{"formula": "Co4V9Ge", "sg": "I4/mcm", "xc": "ML-r2SCAN, quasi-harmonic to first order", "mean linear thermal expansion at 300 K by r2SCAN [10⁻⁶/K]": 8.5}
{"formula": "ordered CaTe0.25S0.75", "sg": "R3m", "xc": "ML-DFT (r2SCAN)", "electronic permittivity by r2SCAN": 3.55}
{"formula": "CaRbBrF2", "sg": "P21/m", "xc": "ML-DFT (r2SCAN)", "hole mass [m_e]": 4.9}
{"formula": "(0001)-oriented Al4YCsTe2C12 surface", "sg": "P3m1", "xc": "ML-DFT-LDA", "surface energy [J/m²]": 0.16}
{"formula": "SiSe2(110)/cubic ZnS(110) stack", "xc": "ML-r2SCAN+rVV10", "remark": "this method failed a lab check", "work of separation [J/m²]": 0.19}
{"formula": "AgK2SbS4", "sg": "Pnn2", "case": "K-site Ba, at the chemical potential limit most favorable to the defect", "xc": "ML-r2SCAN+rVV10 with HSE06 band edges", "remark": "further charges may be stable", "formation energy with Fermi level in mid gap [eV]": 0.77}
{"formula": "ZrIr3Mg2", "sg": "P-3m1", "case": "Mg and Zr on each other's sites, charge: 0", "xc": "ML-DFT (r2SCAN)", "energy to exchange two nearby atoms [eV]": 0.34}
{"formula": "amorphous In2O3 on Si", "xc": "ML-r2SCAN with hybrid band edges", "remark": "a learned potential made the glass; this method failed a lab check", "electron barrier [eV]": -1.58}
{"formula": "YSn3/3C-SiC(110) stack", "xc": "ML-r2SCAN with HSE06 band edges", "remark": "this method failed a lab check", "electron barrier [eV]": 0.67}
{"formula": "MgMnSi4O10", "sg": "Cmcm", "xc": "ML-hybrid DFT (HSE06)", "electronic permittivity": 2.36}
{"formula": "β-Al0.5In0.25Ga1.25O3/β-In0.25Al0.75GaO3 heterojunction, strained to β-Al0.25Ga1.75O3 (001)", "xc": "an ML model of a dielectric-dependent hybrid + spin-orbit coupling", "remark": "this method failed a lab check", "electron barrier from the first layer into the second [eV]": 0.25}
{"formula": "SnGe5Si", "sg": "I-4", "xc": "ML-DFT (r2SCAN)", "shear modulus [GPa]": 50}
{"formula": "Y6IO12", "sg": "R-3", "case": "neutral O vacancy defect, O-rich conditions", "xc": "ML-DFT (r2SCAN)", "defect formation energy [eV]": 2.26}
{"formula": "Mg2P2Se6", "sg": "R-3", "case": "Se-site Br", "xc": "ML-DD-RSH-CAM", "remark": "further charges may be stable", "transition level above valence band (+1/0) [eV]": 1.61}
{"formula": "ZrNi2O4", "sg": "P41", "xc": "ML-DFT (r2SCAN)", "energy of formation [eV per atom]": -2.17}
{"formula": "Cs2As2S6", "sg": "Immm", "xc": "ML-r2SCAN+rVV10", "shear modulus [GPa]": 6.3}
{"formula": "Fe4Sc7La4O24", "sg": "Cmce", "case": "La and Sc on each other's sites, charge: 0", "xc": "ML-r2SCAN+U", "energy to exchange two nearby atoms [eV]": 1.56}
{"formula": "BCe2GeN5", "sg": "I4/mcm", "xc": "ML-DFT (r2SCAN)", "predicted band gap [eV]": 0.73}
{"formula": "Al3CuTeS4", "sg": "C2", "xc": "ML-HSEsol", "remark": "without LO-TO splitting", "top optical phonon [cm⁻¹]": 476}
{"formula": "Lu3As2H2Au3O12", "sg": "R-3m", "xc": "ML-DFT (r2SCAN)", "electronic permittivity": 4.20}
{"formula": "GaN/Zn0.875Mg0.125O heterojunction, strained to GaN (0001)", "xc": "ML-HSE06 + spin-orbit coupling", "remark": "this method failed a lab check", "electron barrier from the first layer into the second [eV]": -0.21}
{"formula": "Ir", "sg": "I41/amd", "case": "dilute Cu solute", "xc": "ML-DFT (r2SCAN)", "heat of solution from its element [eV]": 0.52}
{"formula": "AuSc3O", "sg": "I4/mcm", "xc": "ML-DFT (r2SCAN)", "predicted band gap [eV]": 0.00}
{"formula": "Ta3Te", "sg": "I-4", "case": "(100) surface", "xc": "ML-DFT (r2SCAN)", "work function [eV]": 3.79}
{"formula": "Rh3La", "sg": "Pm-3m", "xc": "ML-DFT (r2SCAN)", "bulk modulus [GPa]": 158}
{"formula": "In0.1875Ga0.8125P0.8125Sb0.1875/Ge heterojunction, strained to In0.75Al0.25As (001)", "xc": "ML-HSE06 + spin-orbit coupling", "remark": "this method failed a lab check", "electron barrier from the first layer into the second [eV]": -0.38}
{"formula": "BaAlGa2Ir", "sg": "Cmm2", "xc": "ML-DFT (r2SCAN)", "plasma frequency [eV]": 3.50}
{"formula": "Sc2O2S(0001) deposited on monoclinic Ga2O3(100)", "xc": "ML-r2SCAN+rVV10 with HSE06 band edges", "valence offset (film less substrate) [eV]": 1.85}
{"formula": "(11-20)-oriented Ba4Sr6Ge5Ir2Pd3 surface", "sg": "R3m", "xc": "ML-RPBE", "adsorption energy of H by RPBE [eV]": -0.56}
{"formula": "Ge6Pd3W8Au21", "sg": "I4/mmm", "case": "neutral Pd vacancy, Pd-rich", "xc": "ML-DFT (r2SCAN)", "defect formation energy [eV]": 0.92}
{"formula": "TeCdMoO7", "sg": "P-1", "case": "neutral Mo vacancy, Mo-rich", "xc": "ML-r2SCAN+U", "defect formation energy [eV]": 11.92}
{"formula": "HgS/GaP0.3125As0.6875 heterojunction, strained to AlAs0.9375P0.0625 (001)", "xc": "ML-HSE06 + spin-orbit coupling", "remark": "this method failed a lab check", "hole barrier from the first layer into the second [eV]": -0.37}